Estimated by a model fitted to DFT

## monoclinic HfO2, Te on O's site next to interstitial Ni
ML-predicted HSE06 results
remark: shallow levels aren't counted
ε(+4/+2) referenced to the valence band edge: 1.48 eV